{"formula": "P63/mmc Dy(0001) on P-3m1 Ba3MgNb2O9(0001)", "xc": "ML-r²SCAN+rVV10", "remark": "this method failed a lab check", "ideal work of separation [J/m^2]": 1.79}
{"formula": "MgI2 (0001)/Sb2TeSe2 (0001)", "xc": "ML-r²SCAN+rVV10", "remark": "this method failed a lab check", "ideal work of separation [J/m^2]": 0.21}
{"formula": "Ru5Si3 (100)/GaAs (110)", "xc": "ML-r²SCAN+rVV10", "remark": "this method failed a lab check", "ideal work of separation [J/m^2]": 2.70}
{"formula": "BaCO3 (101)/BaSb2O6 (10-11)", "xc": "ML-r²SCAN+rVV10", "remark": "this method failed a lab check", "ideal work of separation [J/m^2]": 0.89}
{"formula": "I4mm BaSrTi2O6(110) [perovskite (100)] on R-3 In6WO12(0001)", "xc": "ML-r²SCAN+rVV10", "remark": "this method failed a lab check", "ideal work of separation [J/m^2]": 1.58}
{"formula": "LaMg3 (100)/CaSO4 (100)", "xc": "ML-r²SCAN+rVV10", "remark": "this method failed a lab check", "ideal work of separation [J/m^2]": 0.48}
{"formula": "TaB2 (10-11)/Rb2PbCl6 (111)", "xc": "ML-r²SCAN+rVV10", "remark": "this method failed a lab check", "ideal work of separation [J/m^2]": 1.22}
{"formula": "P63/mcm Hf5Si3(0001) on P21/c Ba2Bi2O5(10-1)", "xc": "ML-r²SCAN+rVV10", "remark": "this method failed a lab check", "ideal work of separation [J/m^2]": 3.39}
{"formula": "SrNb2O6 (011)/BiSe2 (100)", "xc": "ML-r²SCAN+rVV10", "remark": "this method failed a lab check", "ideal work of separation [J/m^2]": 0.62}
{"formula": "Pnma Ru2Si(001) on F-43m AlP(111)A", "xc": "ML-r²SCAN+rVV10", "remark": "this method failed a lab check", "ideal work of separation [J/m^2]": 2.66}
{"formula": "Fm-3m KCl(100) on P212121 BaGeO3(001)", "xc": "ML-r²SCAN+rVV10", "remark": "this method failed a lab check", "ideal work of separation [J/m^2]": 0.40}
{"formula": "Pm-3m NdZn(100) on P63/mmc Ta3AlC2(0001)", "xc": "ML-r²SCAN+rVV10", "remark": "this method failed a lab check", "ideal work of separation [J/m^2]": 3.63}
{"formula": "SrY2O4 (100)/KO (110), lattice match 2", "xc": "ML-r²SCAN+rVV10", "remark": "this method failed a lab check", "ideal work of separation [J/m^2]": 0.84}
{"formula": "GeSb2Te4 (0001)/CaSe (100)", "xc": "ML-r²SCAN+rVV10", "remark": "this method failed a lab check", "ideal work of separation [J/m^2]": 0.33}
{"formula": "TaN (10-10) [P-62m]/BaAgSb (10-12)", "xc": "ML-r²SCAN+rVV10", "remark": "this method failed a lab check", "ideal work of separation [J/m^2]": 2.11}
{"formula": "Im-3m Mo(110) on R-3m LaCuO2(01-12)", "xc": "ML-r²SCAN+rVV10", "remark": "this method failed a lab check", "ideal work of separation [J/m^2]": 1.88}